Rough figures, taken from calculations and perturbed at random

{"compound": "m-HfO2", "system": "Ti_Hf defect", "method": "approximate HSE06 hybrid DFT", "transition level above valence band (0/-1) [eV]": 4.06}